Predictions of a model fitted to DFT (not first-principles results):

Formula	Symmetry	Functional	Birefringence at long wavelengths
(NO2)BF4	P21/c	ML-r2SCAN+rVV10 shifted to the HSE06 gap	0.096